- NaCa₄Si₂N₆ (P2₁/m): ML-r2SCAN shifted to the HSE06 gap refractive index at 589 nm (along c) 2.15